Predictions of a model fitted to DFT for materials that may not exist (not first-principles results).

K2AgSb in Cmcm, strontium substitutional on potassium (SrK) by ML-HSE (remark: further charges may be stable) -> (0/+) donor level above the valence band 1.66 eV
Y2AlSi2GeAu7 in P2/m by ML-HSE -> predicted bandgap 0.00 eV
amorphous In54Sn36Zr10 oxide by ML-r2SCAN+rVV10 (remark: a learned potential made the glass) -> density (d) 6.61 g/cm^3
ordered Mg0.2Zn0.8S in P3m1, aluminum substitutional on zinc (AlZn), at the chemical potential limit most favorable to the defect by ML-r2SCAN with HSE06 band edges (remark: further charges may be stable) -> defect formation energy at mid-gap -0.39 eV
lanthanum orthoarsenate in I4_1/amd by ML-HSE -> high-frequency dielectric constant ε_∞ 3.18
LiMgPO4 in Pnma, (101) surface by ML-r²SCAN -> ionization energy 5.73 eV
MgHfN2 in I4_1/amd, silicon substitutional on nitrogen (SiN) by ML-HSE (remark: further charges may be stable) -> (-/0) acceptor level above the valence band 1.44 eV
Fm-3m Al (111) on Cmce Ba2PdF6 (111), lattice match 2 by ML-r2SCAN+rVV10 (remark: this method failed a lab check) -> ideal work of separation (W_sep) 1.04 J m⁻²